(10-14)-oriented LiYS2 surface in No. 166 by ML-DFT-r2SCAN -> ionization potential (IP) 5.47 eV
(010)-oriented KV4O10Cl surface in No. 8 by ML-DFT-r2SCAN -> ionization potential (IP) 7.35 eV
(100)-oriented Bi2TeS2 surface in No. 62 by ML-r2SCAN+rVV10 -> ionization potential (IP) 5.47 eV
(01-12)-oriented yttrium(III) oxide surface in No. 167 by ML-r2SCAN+rVV10 -> ionization potential (IP) 4.88 eV
(011)-oriented Nb8Al2Fe7Sb6Os3 surface in No. 2 by ML-DFT-r2SCAN -> ionization potential (IP) 4.23 eV
(011)-oriented Ca3B2N4 surface in No. 5 by ML-DFT-r2SCAN -> ionization potential (IP) 3.46 eV
(001)-oriented Tl2Si3O7 surface in No. 113 by ML-DFT-r2SCAN -> ionization potential (IP) 5.52 eV
(121)-oriented Mg2SiNbO5N surface in No. 61 by ML-DFT-r2SCAN -> ionization potential (IP) 6.11 eV